Task: estimate the ML-r²SCAN result for Ba3Mn2Zn (space group P4/mmm).
Answer: Drude plasma frequency 2.47 eV

Task: estimate the ML-r²SCAN result for RhPtMg$_6$ (space group No. 123).
Answer: Drude plasma frequency 5.80 eV

Task: estimate the ML-r²SCAN result for ScZrZnGa (space group P4mm).
Answer: Drude plasma frequency 2.63 eV

Task: estimate the ML model of the bands' velocities (r2SCAN, with PBEsol's spin-orbit correction) result for Zn$_2$Pt$_2$LaC (space group No. 139).
Answer: unscreened plasma frequency ω$_p$ from the r²SCAN functional 4.35 eV

Task: estimate the ML-r²SCAN result for Au$_8$Cr$_{15}$Ta$_5$Hf$_{12}$ (space group No. 76).
Answer: Drude plasma frequency 1.99 eV

Task: estimate the ML-r2SCAN, from the Fermi surface result for Ti$_{13}$Ni$_3$Ta$_8$ (space group No. 166).
Answer: average plasma frequency 2.07 eV

Task: estimate the ML-r²SCAN result for SnCuLa (space group No. 189).
Answer: Drude plasma frequency 1.32 eV

Task: estimate the ML-r²SCAN result for Mg2CrPt5 (space group Pbam).
Answer: Drude plasma frequency 3.61 eV